# Predictions of a model fitted to DFT for materials that may not exist

Compound & Space group & Method & Re(ε) at 633 nm \\
\hline
orthorhombic GaZrIr4 & Ima2 & ML-r2SCAN meta-GGA & 3.3 \\
cubic MnRuLa4 & F-43m & ML-r2SCAN meta-GGA & -5.7 \\
monoclinic Ni2Tl5Sc4 & P2/m & ML-r2SCAN meta-GGA & -3.3 \\
hexagonal Tc2WZn & P63/mmc & ML-r2SCAN meta-GGA & 9.3 \\
Fe2Pd4AgSi & Amm2 & ML-r2SCAN meta-GGA & -4.8 \\
Al5Ge3 & P63/mcm & ML-r2SCAN meta-GGA & 1.4 \\
tetragonal Au2Mg2Sr & I4/mmm & ML-r2SCAN meta-GGA & -14.0 \\
rhombohedral AlIr4Mg3Y16 & R3m & ML-r2SCAN meta-GGA & -1.2 \\
hexagonal SnAlSc4N2 & P-6m2 & ML-r2SCAN meta-GGA & -0.5 \\
rhombohedral Fe7V16MnSi4 & R32 & ML-r2SCAN meta-GGA & 1.9 \\
orthorhombic ordered Ba0.5Ca1.5Al3.75In1.25Ag3 & Ibam & ML-r2SCAN meta-GGA & -5.3 \\
orthorhombic Co15Zn4Al5Sc8 & Cmm2 & ML-r2SCAN meta-GGA & -0.4 \\